Estimates, from a fitted model

Sn3NiP4 [I-42m, no. 121] has an ML-estimated thermal conductivity k of approximately 14.2 W/(m K).